# Properties predicted by machine learning for known or invented materials (not first-principles results)

* monoclinic glycine sodium nitrate (space group No. 9): ML-r2SCAN mean phonon frequency 980 cm-1
* monoclinic Sc4SnTe4 (space group No. 12): ML-r2SCAN+rVV10 mean phonon frequency 140 cm-1
* monoclinic CoSn2O2(PO4)2 (space group No. 14): ML-r2SCAN+U mean phonon frequency 466 cm-1
* orthorhombic TlZnBr3 (space group No. 62): ML-r2SCAN+rVV10 mean phonon frequency 92 cm-1
* monoclinic TlSn(C2O4)F (space group No. 14): ML-r2SCAN+rVV10 mean phonon frequency 475 cm-1
* monoclinic Y2Mg3Ta2SnO12 (space group No. 14): ML-r2SCAN mean phonon frequency 346 cm-1
* orthorhombic Sr3ZnFe2O8 (space group No. 25): ML-r2SCAN+U mean phonon frequency 284 cm-1
* K2SeO4 (space group Fd-3m): ML-r2SCAN mean phonon frequency 319 cm-1
* PtSnF6 (space group C2/m): ML-r2SCAN+rVV10 mean phonon frequency 287 cm-1
* Rb10Y10Pa2Se3S21 (space group P3m1): ML-r2SCAN mean phonon frequency 156 cm-1
* Ni4B3 (space group C2/c): ML-r2SCAN mean phonon frequency 349 cm-1
* tetragonal Ca12DyNi2Bi3Au3 (space group No. 115): ML-r2SCAN mean phonon frequency 115 cm-1